HfCoC2 (#38) by ML-r2SCAN -> modulus of rigidity (G) 142 GPa
amorphous Fe45Si47N8 (at.%, 2.881 g/cc) by ML-r2SCAN+rVV10 (remark: a learned potential made the glass) -> formation energy 0.1 eV/atom
As5Mn6 (010) (#65) by ML-RPBE -> E_ads(N) from RPBE 0.5 eV
Immm RbO(011) on Fm-3m MgO(100) by ML-r2SCAN+rVV10 with HSE06 band edges -> valence band offset ΔEv (positive if lower in the substrate) 3.6 eV
Y6PTe3Se2 (#65) by ML-HSE06 -> estimated band gap 0.0 eV
CuNb2O6 (Pmmm) by ML-HSE06 -> optical permittivity ε_opt 5.4
PbGa2Ti2O8 (P-3) by ML-r2SCAN -> CBM effective mass 3 m_0
SrSnTeO6 (#123) by ML-HSE06 -> optical permittivity ε_opt 3.2
CuSe2O5 (P21/c), (010) surface, from the bulk band edges by ML-r2SCAN -> ionization potential 6.7 eV
Sc4Ti3PdO13 (C2/m) by ML-r2SCAN -> CBM effective mass 2.4 m_0
YRhSi3Ge (#139) by ML-r2SCAN -> estimated band gap 0.0 eV
Ba8Ca2Mg (C2/m) by ML-r2SCAN -> modulus of rigidity (G) 6 GPa
Pa2Ni3IrO12 (#38) by ML-r2SCAN -> estimated band gap 0.0 eV
TaNb2O7F (#59) by ML-r2SCAN and HSE06 -> optical permittivity ε_opt 4.6
Ge3Se4 (#143) by ML-HSE06 -> estimated band gap 1.4 eV
Co3Ga3O8 (#166), neutral O vacancy, O-rich by ML-r2SCAN -> formation energy E_f 4.4 eV
YSc2Cr2ReO12 (I41/amd) by ML-r2SCAN -> estimated band gap 0.2 eV
Pd3CuTe (#11), palladium–copper anti-site defect pair, charge: 0 by ML-r2SCAN -> close anti-site pair energy 0.5 eV
Y2Rh6B (#225) by ML-r2SCAN -> estimated band gap 0.0 eV
MnV2TeO7 (P2) by ML-r2SCAN+U -> hole eff. mass 9 m_0
VCr2Ru5 (Fmm2) by ML-r2SCAN -> plasma frequency 3.8 eV
Sr2NiPtO6 (#8) by ML-r2SCAN -> estimated band gap 0.0 eV
Pt2PdSi (#69) by ML-r2SCAN -> plasma frequency 2.2 eV
amorphous Hf75P18B7 oxide by ML-r2SCAN+rVV10 (remark: a learned potential made the glass) -> formation energy -3.4 eV/atom